Predictions of a model fitted to DFT for known or invented materials (not simulated directly):

IrSi4Te4 in P1 was studied in ML-r2SCAN, where its daylight transmittance of a 10 nm film equals 36 %.
Within ML-r2SCAN, CrRu4 in Im-3m is found to have a daylight transmittance of a 10 nm film of 9 %.
Zr5Pt24Rh9 in C2/m was studied in ML-r2SCAN, where its daylight transmittance of a 10 nm film equals 16 %.
Within ML-r2SCAN, Sr2Ru2GeP in P4mm is found to have a daylight transmittance of a 10 nm film of 38 %.
Ba2Pd6InMn in R-3m was studied in ML-r2SCAN, where its daylight transmittance of a 10 nm film equals 25 %.
Within ML-r2SCAN, Sr4TaAu2 in C2/m is found to have a daylight transmittance of a 10 nm film of 39 %.
SrRh2SnBi in P4/nmm was studied in ML-r2SCAN, where its daylight transmittance of a 10 nm film equals 39 %.
Within ML-r2SCAN, Ti3Ru2Te3 in P-62m is found to have a daylight transmittance of a 10 nm film of 19 %.
Within ML-r2SCAN, Cu5In2 in R3m is found to have a daylight transmittance of a 10 nm film of 24 %.
Sc3Al2Ag5B7W in F-43m was studied in ML-r2SCAN, where its daylight transmittance of a 10 nm film equals 24 %.
Within ML-r2SCAN, WRhSn in P4mm is found to have a daylight transmittance of a 10 nm film of 17 %.
Within ML-r2SCAN, Y4CuZn3 in Im-3m is found to have a daylight transmittance of a 10 nm film of 32 %.
Within ML-r2SCAN, La2Ga5Sn in Cmcm is found to have a daylight transmittance of a 10 nm film of 18 %.
Within ML-r2SCAN, Hf4Ga5Rh3Au in Fm-3m is found to have a daylight transmittance of a 10 nm film of 21 %.
Within ML-r2SCAN, TiIrZn2 in Cmcm is found to have a daylight transmittance of a 10 nm film of 19 %.
Sn3Pt4Fe2 in C2/m was studied in ML-r2SCAN, where its daylight transmittance of a 10 nm film equals 25 %.
In2SiSn6GeTe10 in Cm was studied in ML-r2SCAN+rVV10, where its daylight transmittance of a 10 nm film equals 12 %.
Within ML-r2SCAN, MnNi5Cu4 in P4/mmm is found to have a daylight transmittance of a 10 nm film of 26 %.
Within ML-r2SCAN, Ni4BiAl in C2/m is found to have a daylight transmittance of a 10 nm film of 30 %.
Within ML-r2SCAN, LaRh3In in Pm-3m is found to have a daylight transmittance of a 10 nm film of 20 %.
La3Hf4N4 in P-3m1 was studied in ML-r2SCAN, where its daylight transmittance of a 10 nm film equals 35 %.
Within ML-r2SCAN, Hf4Co3Pt in R-3m is found to have a daylight transmittance of a 10 nm film of 29 %.
In3Ni7As4 in Fm-3m was studied in ML-r2SCAN, where its daylight transmittance of a 10 nm film equals 26 %.
Ca3Au4As4 in P4_2/nmc was studied in ML-r2SCAN+rVV10, where its daylight transmittance of a 10 nm film equals 31 %.
Y10AlZnAg4Rh4 in I-43m was studied in ML-r2SCAN, where its daylight transmittance of a 10 nm film equals 40 %.
Within ML-r2SCAN, MgTi3BNb3 in Pm-3m is found to have a daylight transmittance of a 10 nm film of 20 %.
Mg4Au3Sn in R-3m was studied in ML-r2SCAN, where its daylight transmittance of a 10 nm film equals 23 %.
Fe14Ge2B3Mo3 in Cmcm was studied in ML-r2SCAN, where its daylight transmittance of a 10 nm film equals 19 %.
Within ML-r2SCAN, YZn4Al8Si in I4/mmm is found to have a daylight transmittance of a 10 nm film of 10 %.
La3Au8Sn in P-62m was studied in ML-r2SCAN, where its daylight transmittance of a 10 nm film equals 32 %.
NbGaNi2Sn2 in Immm was studied in ML-r2SCAN, where its daylight transmittance of a 10 nm film equals 22 %.
Within ML-r2SCAN, Sr2ZrNb3Al2Ge2 in Cmmm is found to have a daylight transmittance of a 10 nm film of 27 %.